interface of β-(AlxIn1−x)2O3 (x = 0.75) with β-(InxGa1−x)2O3 (x = 0.125) on β-Ga2O3(010) | an ML model of a dielectric-dependent hybrid with spin–orbit coupling (remark: this method failed a lab check) | VBM of β-Al1.5In0.5O3 relative to β-In0.25Ga1.75O3: -0.19 eV
interface of β-Al1.5In0.25Ga0.25O3 with β-AlGaO3 on β-Al1.5In0.5O3(001) | an ML model of a dielectric-dependent hybrid with spin–orbit coupling (remark: this method failed a lab check) | VBM of β-Al1.5In0.25Ga0.25O3 relative to β-AlGaO3: -0.19 eV
interface of KxAg1−xTaO3 (x = 0.5) with LaScO3 on KNbO3(001) | an ML model of a dielectric-dependent hybrid with spin–orbit coupling (remark: this method failed a lab check) | VBM of K0.5Ag0.5TaO3 relative to LaScO3: 0.17 eV
interface of PbTiO3 with BaSnxGe1−xO3 (x = 0.25) on LaAl0.5Sc0.5O3(001) | an ML model of a dielectric-dependent hybrid with spin–orbit coupling (remark: this method failed a lab check) | VBM of PbTiO3 relative to BaSn0.25Ge0.75O3: 1.14 eV
β-Al0.75In0.5Ga0.75O3/β-Al1.5Ga0.5O3 on β-Ga2O3(001) | an ML model of a dielectric-dependent hybrid with spin–orbit coupling (remark: this method failed a lab check) | VBM of β-Al0.75In0.5Ga0.75O3 relative to β-Al1.5Ga0.5O3: 0.42 eV
Sr0.5Pb0.5TiO3/CaZr0.5Ge0.5O3 on AgNbO3(001) | an ML model of a dielectric-dependent hybrid with spin–orbit coupling (remark: this method failed a lab check) | VBM of Sr0.5Pb0.5TiO3 relative to CaZr0.5Ge0.5O3: 1.57 eV
BaSnO3/SrSn0.5Ti0.5O3 on LaGaO3(001) | an ML model of a dielectric-dependent hybrid with spin–orbit coupling (remark: this method failed a lab check) | VBM of BaSnO3 relative to SrSn0.5Ti0.5O3: -0.30 eV
β-Al0.75In0.5Ga0.75O3/β-Al0.75In0.25GaO3 on β-Ga2O3(010) | an ML model of a dielectric-dependent hybrid with spin–orbit coupling (remark: this method failed a lab check) | VBM of β-Al0.75In0.5Ga0.75O3 relative to β-Al0.75In0.25GaO3: 0.03 eV
PbTiO3/Ba0.5Pb0.5SnO3 on Ba0.5Sr0.5ZrO3(001) | an ML model of a dielectric-dependent hybrid with spin–orbit coupling (remark: this method failed a lab check) | VBM of PbTiO3 relative to Ba0.5Pb0.5SnO3: 1.05 eV
interface of AgTaO3 with LaAlxLu1−xO3 (x = 0.5) on KTa0.5Nb0.5O3(001) | an ML model of a dielectric-dependent hybrid with spin–orbit coupling (remark: this method failed a lab check) | VBM of AgTaO3 relative to LaAl0.5Lu0.5O3: 0.37 eV
interface of YScO3 with NaSbO3 on SrTiO3(001) | an ML model of a dielectric-dependent hybrid with spin–orbit coupling (remark: this method failed a lab check) | VBM of YScO3 relative to NaSbO3: 0.79 eV
interface of β-AlInxGa1−xO3 (x = 0.25) with β-Ga2O3 on β-Al1.25Ga0.75O3(001) | an ML model of a dielectric-dependent hybrid with spin–orbit coupling (remark: this method failed a lab check) | VBM of β-AlIn0.25Ga0.75O3 relative to β-Ga2O3: -0.08 eV